Neural-network predictions for real and hypothetical materials (not calculations)

[ML-r²SCAN+rVV10 with HSE06 band edges] ZrS₂ monolayer/Hf(0001) (remark: this method failed a lab check): Schottky barrier Φ_n = 0.6 eV
[ML-DFT (r2SCAN)] (001) Al1 In2 Ta1 surface [I4̄m2]: vacuum work function = 4.2 eV
[ML-DFT (r2SCAN)] Ag2 As1 F1 O3 [Pnma]: estimated E_gap = 0.8 eV
[ML-PBEsol + spin-orbit coupling] Cd1 Se4 Th5 [Cmcm]: electrical resistivity at 300 K = 48 micro-ohm cm
[ML-r²SCAN+rVV10] Ru(0001) on MgSiN2(100) (β-NaFeO2 structure) (remark: this method failed a lab check): work of separation W_sep = 2.6 J/m^2
[ML-HSE06 + spin-orbit coupling] InₓGa₁₋ₓAs (x = 0.875)/GaP₁₋ₓSbₓ (x = 0.75), coherently strained to (001)-oriented InP (remark: this method failed a lab check): CBM of GaP₀.₂₅Sb₀.₇₅ relative to In₀.₈₇₅Ga₀.₁₂₅As = 0.9 eV
[ML-r²SCAN+rVV10] CsNa8Br [Amm2]: estimated E_gap = 0.0 eV
[ML-HSE06 + spin-orbit coupling] AlₓGa₁₋ₓSb (x = 0.9375)/In₀.₂₅Al₀.₇₅As₀.₁₈₇₅Sb₀.₈₁₂₅, coherently strained to (001)-oriented GaSb (remark: this method failed a lab check): CBM of In₀.₂₅Al₀.₇₅As₀.₁₈₇₅Sb₀.₈₁₂₅ relative to Al₀.₉₃₇₅Ga₀.₀₆₂₅Sb = 0.0 eV
[ML-DFT (r2SCAN)] Al1 Ge3 Ru4 [R3]: G-modulus = 94 GPa
[ML-r²SCAN with HSE06's shift] a-In-S-Ge (37 at.% S and 20 at.% Ge, balance In) (remark: a learned potential made the glass; this method failed a lab check): estimated Tauc bandgap E_g = 0.5 eV
[ML-DFT (r2SCAN)] Au2 La9 Pt21 Zn4 [C2]: intraband plasma frequency = 2.3 eV
[ML-HSE06 + spin-orbit coupling] AlAs/Si₁₋ₓGeₓ (x = 0.15625), coherently strained to (110)-oriented Ge (remark: this method failed a lab check): VBM of AlAs relative to Si₀.₈₄₃₇₅Ge₀.₁₅₆₂₅ = -0.6 eV